README: all listed values are machine-learned estimates of what the stated method would give and should not be cited as calculations or measurements. Some random noise has been added.

When a defect pair of an O substitutional on Ge and a Mn substitutional on Ge in zinc-blende SiGe (F-43m, No. 216, ordered mixed crystal) is treated with ML-predicted HSE, the binding energy (positive if they attract) (between neutral defects) is about 1.4 eV.
Q: What is the ML-predicted HSE Eb for neutral pair from neutral constituents (positive means attraction) for F_{Ge}–Ni_{Ge} in diamond-cubic germanium? A: about 1.6 eV.
The entry for a bismuth substitutional on silicon complexed with a scandium substitutional on germanium in zinc-blende GeSi (modeled as an ordered alloy) records the ML-predicted HSE E_bind (neutral defects, positive means attraction) as 1.8 eV.
For a system consisting of a S-on-Si substitution adjacent to an interstitial vanadium atom in zinc blende Si0.5Ge0.5 (chemically ordered alloy), the ML-predicted HSE binding energy (positive if they attract) (between neutral defects) is 1.3 eV.
For the complex formed by a chromium dopant on a silicon site and an interstitial gold atom in zinc blende SiGe (ordered alloy), the ML-predicted HSE pair binding energy (energy cost of separating the pair) for neutral pair from neutral constituents is about 2.86 eV.
[ML-predicted HSE] The total binding energy for the vacancy-dopant cluster TeGa3V in germanium (remark: all defects neutral) is about 4.0 eV.
For a monovacancy with two Sn substituted in its first shell in Si with an extra Pd atom between lattice sites attached, ML-predicted HSE gives the incremental binding energy (separate cluster and interstitial minus the combined complex, all neutral) as 2.8 eV.
The table lists the ML-predicted HSE binding energy (positive if they attract) (between neutral defects) for In on Si's site next to interstitial Ag in diamond cubic Si (Fd-3m) as 1.5 eV.
At the ML-predicted HSE level, the neutral-interstitial binding energy for a cluster of one Sb substituted next to a vacancy in diamond cubic silicon with Au at an interstitial site attached is 5.3 eV.
The ML-predicted HSE result for the trapping energy (energy released when the neutral cluster binds one more neutral interstitial) of the dopant-decorated vacancy S3V in germanium (Ge) with the Pd_i defect attached is about 1.71 eV.
For the binding energy of the added interstitial for the H_i defect held at the dopant-decorated vacancy BeV in diamond cubic elemental silicon (remark: all defects neutral), the ML-predicted HSE value is about 2.7 eV.
